According to ML-r²SCAN+rVV10, rhombohedral SbBSe$_{3}$ [No. 148] has a vibrational free energy at 298 K of -21 meV per atom. At the ML-r²SCAN+rVV10 with HSE06 band edges level, a film of rhombohedral Al$_{2}$O$_{3}$(0001) on rhombohedral CaCO$_{3}$(10$\bar{1}$4) shows an electron barrier from CaCO$_{3}$ into Al$_{2}$O$_{3}$ of 0.92 eV. According to ML-r²SCAN, stibiocolumbite (NbSbO$_{4}$) (T/K = 300) has a lattice thermal conductivity of 2.02 W/(m K). According to ML-r²SCAN, monoclinic CaGa$_{7}$Si$_{2}$ [No. 12] has a r.m.s. Fermi speed of 8.7 ×10⁵ m/s. According to ML-r²SCAN, tetragonal Ti$_{21}$Ga$_{3}$Cu$_{8}$Pd$_{28}$ [No. 139] has a daylight transmittance of a 10 nm film of 23.2 %. According to ML-r²SCAN+rVV10, AgRuS2O8 [C2/m] has an elastic constant C$_{13}$ of 30 GPa. At the ML-r²SCAN+rVV10 and r²SCAN level, monoclinic Na$_{2}$Al$_{2}$Se$_{3}$S [No. 5] shows an abs(d$_{h}$) of 0.49 pC/N. According to ML-r²SCAN+U, cubic Ca$_{2}$NiSbO$_{6}$ [No. 225] has a ν of 0.307. According to ML-r²SCAN+rVV10, tetragonal FeRh$_{4}$ [No. 87] has a Fermi-level spin polarization magnitude of 0.4 %. At the ML-r²SCAN shifted to the HSE06 gap level, EuMg3SiN4 [I41/a] shows a photovoltaic efficiency limit of a 0.5 μm film from direct optical transitions of 16.0 %. At the ML-r²SCAN+U shifted to the HSE06 gap level, CeOI [P4/nmm] shows a refractive index extrapolated to infinite wavelength of 2.02. According to ML-r²SCAN+U, BaTe(VO4)2 [P-3] has a minimum lattice thermal conductivity of 0.704 W/(m K).